Formula & Space group & System & Method & Remark & Result \\
\hline
Y₂Si₂O₇ (YDS) & P2₁/c, no. 14 & cobalt at an interstitial site, at the defect's most favorable μ limit & ML-r2SCAN with HSE06 band edges & further charges may be stable & defect formation enthalpy with the Fermi energy at midgap 2.56 eV \\
UHf₃O₈ & P1, no. 1 & hafnium-site vacancy, at the defect's most favorable μ limit & ML-r2SCAN with HSE06 band edges & further charges may be stable & defect formation enthalpy with the Fermi energy at midgap 1.34 eV \\
LiYMgWN₄ & I4̄, no. 82 & hydrogen at an interstitial site & an ML model of the study of a defect (r2SCAN, against HSE06's band edges) & further charges may be stable & defect formation energy E_f (EF at midgap, most favorable chemical potentials) 0.90 eV \\
Ba₂GaNbO₆ & Fm3̄m, no. 225 & tungsten atom occupying a niobium lattice site, at the defect's most favorable μ limit & ML-r2SCAN with HSE06 band edges & further charges may be stable & defect formation enthalpy with the Fermi energy at midgap -1.03 eV \\
GaAl₃N₄ & Pmn2₁, no. 31 & carbon atom occupying a nitrogen lattice site, at the defect's most favorable μ limit & ML-r2SCAN with HSE06 band edges & further charges may be stable & defect formation enthalpy with the Fermi energy at midgap 2.74 eV \\
CuBO₂ & Amm2, no. 38 & oxygen-on-boron antisite defect, at the defect's most favorable μ limit & ML-r2SCAN with HSE06 band edges & further charges may be stable & defect formation enthalpy with the Fermi energy at midgap 2.28 eV \\
HgSe (mercuric selenide) & P3₂21, no. 154 & sodium atom occupying a mercury lattice site & an ML model of the study of a defect (r2SCAN+rVV10, against HSE06's band edges, with one trapped carrier's self-interaction removed) & further charges may be stable & defect formation energy E_f (EF at midgap, most favorable chemical potentials) 0.36 eV \\
Ba₂UO₂N₂ & I4/mmm, no. 139 & hydrogen at an interstitial site & an ML model of the study of a defect (r2SCAN+rVV10, against HSE06's band edges) & further charges may be stable & defect formation energy E_f (EF at midgap, most favorable chemical potentials) 0.24 eV \\